Machine-learning estimates, not calculations

* SiC, interstitially diffusing N in charge state +2, 4H: ML-r2SCAN activation energy for migration 2.38 eV